Properties predicted by machine learning for real and hypothetical materials

| crystal | symmetry | case | functional | remark | result |
|---|---|---|---|---|---|
| Ga7InSb8 | F-43m | In-on-Ga antisite defect, growth conditions most conducive to defect formation | ML-r2SCAN+rVV10 with HSE06 band edges | further charges may be stable | formation energy at the VBM for charge state 0 0.00 eV |
| AuSnTe2 | Cmmm | - | ML-r2SCAN+rVV10 | - | absorption cross section per unit volume of a small sphere in water from 700 to 1350 nm 3.76 μm²/μm³ |